Within ML-r²SCAN+rVV10, PtAu₂Ga₆ [#162] is found to have a ħω_p of 6.50 eV.
Within ML-r²SCAN+rVV10, an isolated Cr impurity in Ag [#166] is found to have an enthalpy of solution from the pure element of 0.81 eV.
C₆H₅HgN₅S₂ [#15] (temperature: 300 K) was studied in ML-r²SCAN+rVV10, where its κ_lat without phonon-isotope scattering equals 0.88 W/m·K.
Within ML-r²SCAN with HSE06's shift, melt-quenched amorphous hafnium aluminum yttrium oxynitride (Hf₀.₇₆Al₀.₁₄Y₀.₁O₁.₃₂₁N₀.₃₇₃) (remark: a learned potential made the glass; this method failed a lab check) is found to have a predicted optical gap E_opt from Tauc extrapolation of 3.96 eV.
Within ML-r2SCAN, Mg₇Cu₆As₂P₁₄(302̄) surface [#4] (from the bulk band edges) is found to have an IP of 4.96 eV.
Pd in Co at 550 K was studied in ML-r2SCAN, where its segregation free energy at grain boundaries (ΔF_seg) equals -0.31 eV.
YSeCl [#59] was studied in ML-r2SCAN, where its r2SCAN high-frequency relative permittivity equals 4.52.
Within ML-r2SCAN, Y₃Ni on an amorphous Al₂O₃ substrate, interfacial oxygen 2 nm⁻² (remark: a learned potential made the glass) is found to have a W_sep (unrelaxed) of 3.74 J/m^2.
Within ML-r²SCAN with HSE06 band edges, a substitutional Cl impurity at the O site in wakefieldite (YVO₄) (remark: further charges may be stable) is found to have a charge-state transition level (1+/0) referenced to the VBM of 3.18 eV.
Within ML-r2SCAN, Sr₂Cd₇F₁₈ [#2] is found to have an average electron effective mass of 0.49 m_0.
Within ML-r²SCAN+rVV10 with HSE06 band edges, Ni₅Ge₃(100) on SnBiSe(001) (Pnna) (remark: this method failed a lab check) is found to have an electron barrier height of 0.30 eV.
Y₂HfGeTeO₆ [#119] was studied in ML-r2SCAN, where its E_form equals -3.03 eV atom⁻¹.
Ce(111) in contact with tetragonal zirconia-type ZrO₂(101) was studied in ML-r²SCAN+rVV10 (remark: this method failed a lab check), where its reversible work per unit area to separate the interface into two free surfaces equals 1.83 J/m^2.
Within ML-HSE06, AgGa₂SbTe₂ [#8] is found to have a predicted band gap of 0.62 eV.
Ti2Cu4Al3 [P-3m1] was studied in ML-r2SCAN, where its predicted band gap equals 0.00 eV.
Sc₄TaC₄(101̄1) surface [#166] was studied in ML-r²SCAN+D4, where its surface energy γ equals 1.82 J/m^2.
Within ML-r²SCAN+rVV10, Bi₄S₃(101̄7) surface [#166] is found to have a work function of 4.21 eV.
Na2O [Pnma] was studied in ML-r2SCAN (remark: without LO-TO splitting), where its highest optical phonon frequency at Γ equals 405 cm^-1.
OCuGaP₂ [#36] was studied in ML-HSE06, where its predicted band gap equals 0.14 eV.
melt-quenched amorphous Ti₀.₄₄B₀.₃Hf₀.₂₆O₁.₈₅ was studied in ML-r²SCAN+rVV10 (remark: a learned potential made the glass), where its density equals 5.04 g/cm³.
Within ML-r2SCAN, a-Zr₀.₆₉Ni₀.₁₆P₀.₀₈C₀.₀₇ (remark: a learned potential made the glass) is found to have a density of 6.61 g/cm³.
The (001) surface of Bi3InTe6 [I41/amd] was studied in ML-r2SCAN, where its surface energy γ equals 0.11 J/m^2.
Within an ML model of a dielectric-dependent hybrid+SOC, the interface of SrSnO₃ with Ba₀.₅Pb₀.₅Hf₀.₇₅Sn₀.₂₅O₃, (001) orientation, at the in-plane lattice constant of KTaO₃ (remark: this method failed a lab check) is found to have a valence band offset Ev(SrSnO₃) − Ev(Ba₀.₅Pb₀.₅Hf₀.₇₅Sn₀.₂₅O₃) of -1.08 eV.
Within ML-r²SCAN with HSE06 band edges, BeCu on Si(110), with segregated Mg (remark: this method failed a lab check) is found to have an electron barrier height of 0.43 eV.